Machine-learning estimates, not calculations

Calculations on fcc Al(100) covered by tetragonal CuAu(001) with estimated r2SCAN+rVV10 yield a work of separation per unit area of 3.8 J m-2.

With estimated r2SCAN+rVV10, we obtain for α-Ga(100) covered by tetragonal MoSi2(001) a work of separation per unit area of 1.8 J m-2.

Calculations on tetragonal Nb5Ge3(110) covered by cubic ZrC(100) with estimated r2SCAN+rVV10 yield a work of separation per unit area of 2.9 J m-2.

With estimated r2SCAN+rVV10, we obtain for monoclinic HfTe3(001) covered by FeB-type ZrGe(001) a work of separation per unit area of 1 J m-2.

With estimated r2SCAN+rVV10, we obtain for β′-TaRu(111) covered by bcc Nb(100) a work of separation per unit area of 4.7 J m-2.

With estimated r2SCAN+rVV10, we obtain for tetragonal Mo2B(211) covered by hexagonal LiPd(10-10) a work of separation per unit area of 3.7 J m-2.

With estimated r2SCAN+rVV10, we obtain for I4/mcm SrS2(001) on Pm-3m BaZrO3(110) a work of separation per unit area of 1.1 J m-2.

Calculations on tetragonal Ta2Ni(211) covered by A15 Cr3Si(110) with estimated r2SCAN+rVV10 yield a work of separation per unit area of 5.4 J m-2.

Calculations on P21/c MoO2(010) on Pm-3m SrHg(111) with estimated r2SCAN+rVV10 yield a work of separation per unit area of 2 J m-2.

Calculations on L12 NbRh3(111) covered by cubic YMg(110) with estimated r2SCAN+rVV10 yield a work of separation per unit area of 3.6 J m-2.

With estimated r2SCAN+rVV10, we obtain for orthorhombic Ni3B(010) covered by trigonal Ta2C(0001) a work of separation per unit area of 5.9 J m-2.

Calculations on cubic K2PtCl6(100) covered by β′-TaRu(110) with estimated r2SCAN+rVV10 (remark: this method failed a lab check: work of separation) yield a work of separation per unit area of 1 J m-2.

Calculations on Au(001) bonded to δ-MoN-structured MoN(0001) with estimated r2SCAN+rVV10 (remark: this method has passed no lab check, and failed one on pairs that react) yield an interface separation energy of 1.9 J m-2.

Calculations on cubic DyH2(110) covered by cubic CoSi(100) with estimated r2SCAN+rVV10 yield a work of separation per unit area of 2.1 J m-2.

Calculations on rock-salt MgO(100) covered by orthorhombic Ir3Si4(100) with estimated r2SCAN+rVV10 (remark: this method failed a lab check: work of separation) yield a work of separation per unit area of 1 J m-2.

Calculations on monoclinic Sr2B2O5(101) covered by hexagonal AlN(11-20) with estimated r2SCAN+rVV10 yield a work of separation per unit area of 1.2 J m-2.